Machine-learning estimates, not calculations

a cubic V₃Sb (111)/rhombohedral Y₂C (0001) junction was studied in ML-predicted r2SCAN+rVV10, where its work of separation equals 2.49 J/m².
Within ML-predicted r2SCAN+rVV10, a tetragonal Ta₂B (001)/orthorhombic CoB (110) junction is found to have a work of separation of 5.82 J/m².
a monoclinic Nb₂Se (001)/orthorhombic Cu₂GeTe₃ (010) junction was studied in ML-predicted r2SCAN+rVV10, where its work of separation equals 0.65 J/m².
a FeSi-type PdGa (110)/tetragonal CoSn₂ (100) junction was studied in ML-predicted r2SCAN+rVV10, where its work of separation equals 2.24 J/m².
a cubic Pd₃Sn (111)/A15 W (110) junction was studied in ML-predicted r2SCAN+rVV10, where its work of separation equals 4.12 J/m².
Within ML-predicted r2SCAN+rVV10, P63/mmc Li3As(10-11) on P63/mmc BN(0001) is found to have a work of separation of 0.35 J/m².
an orthorhombic Ir₂Si (001)/hexagonal WC (101̄1) junction was studied in ML-predicted r2SCAN+rVV10, where its work of separation equals 4.67 J/m².
Within ML-predicted r2SCAN+rVV10, a trigonal Ti₂O (011̄1)/MAX-phase V₂GaC (101̄0) junction is found to have a work of separation of 1.94 J/m².
Within ML-predicted r2SCAN+rVV10, a cubic ZnS (100)/B2 TlCl (100) junction is found to have a work of separation of 0.41 J/m².
a cubic FeRh (110)/olivine-type BeAl₂O₄ (010) junction was studied in ML-predicted r2SCAN+rVV10 (remark: this method failed a lab check: work of separation), where its work of separation equals 1.47 J/m².
Within ML-predicted r2SCAN+rVV10, a rhombohedral MgAl₂Se₄ (0001)/rhombohedral SrZrN₂ (101̄4) junction is found to have a work of separation of 0.45 J/m².
Within ML-predicted r2SCAN+rVV10, I4/mmm In(101) on R-3m RbNdO2(10-14) (remark: this method failed a lab check: work of separation) is found to have a work of separation of 0.57 J/m².